Compound & Space group & Theory & Sound velocity v$_{T}$ (shear mode) [km s⁻¹] \\
\hline
TlAgS$_{4}$ & No. 38 & ML-DFT (r2SCAN) & 1.37 \\
Sr$_{21}$Sm$_{2}$O$_{24}$ & No. 10 & ML-DFT (r2SCAN) & 3.37 \\
Y$_{3}$FeGaS$_{7}$ & No. 173 & ML-DFT (r2SCAN) & 2.88 \\
BaPdSn$_{2}$Ge & No. 107 & ML-DFT (r2SCAN) & 2.12 \\
MgGa$_{6}$SO$_{12}$ & No. 2 & ML-r²SCAN+U & 3.55 \\
Cr$_{2}$MnRh$_{6}$ & No. 12 & ML-DFT (r2SCAN) & 3.33 \\
V$_{16}$H$_{4}$F$_{10}$P$_{4}$ & No. 2 & ML-r²SCAN+rVV10 & 2.87 \\
Ca$_{6}$In$_{8}$SnAu$_{3}$ & No. 12 & ML-DFT (r2SCAN) & 1.96 \\
Ba$_{2}$Zn$_{2}$SiAs$_{4}$ & No. 6 & ML-r²SCAN+rVV10 & 2.32 \\
Eu$_{4}$MnGaC$_{2}$ & No. 166 & ML-DFT (r2SCAN) & 1.88 \\
Pr12ZrC4NO4 & P2/c & ML-DFT (r2SCAN) & 2.63 \\
C$_{4}$H$_{6}$Cl$_{4}$Os$_{4}$B$_{4}$ & No. 14 & ML-r²SCAN+rVV10 & 1.63 \\
SrW$_{3}$Ti$_{4}$O$_{12}$ & No. 204 & ML-r²SCAN+U & 3.62 \\
Ba$_{2}$Ag$_{2}$ZrSe$_{5}$ & No. 12 & ML-r²SCAN+rVV10 & 1.99 \\
La$_{3}$Sc$_{6}$Zn$_{4}$Ni$_{2}$O$_{21}$ & No. 71 & ML-r²SCAN+U & 3.64 \\
LiY$_{15}$Ga$_{5}$Si$_{2}$Ru$_{4}$ & No. 189 & ML-DFT (r2SCAN) & 2.52 \\
Ag$_{2}$BeSnSe$_{2}$S$_{2}$ & No. 42 & ML-r²SCAN+rVV10 & 1.87 \\
Y5P4 & Pnma & ML-DFT (r2SCAN) & 3.34 \\
La$_{2}$BiScS$_{6}$ & No. 14 & ML-DFT (r2SCAN) & 2.49 \\
K2Hg3F8 & C2/m & ML-DFT (r2SCAN) & 1.23 \\
CaY$_{2}$Sn$_{2}$ & No. 127 & ML-DFT (r2SCAN) & 2.76 \\
LaBi3O6 & R-3 & ML-DFT (r2SCAN) & 1.76 \\
Na$_{3}$TaSe$_{4}$ & No. 114 & ML-r²SCAN+rVV10 & 1.36 \\
Mg12Ti6Nb3Cu2Ir13 & I212121 & ML-DFT (r2SCAN) & 2.67 \\